Formula & Theory & Remark & Electron injection barrier [eV] \\
\hline
PtIn$_2$ on top of α-Ga$_2$O$_3$(0001) & ML-r2SCAN with HSE06 band edges & this method failed a lab check & 1.45 \\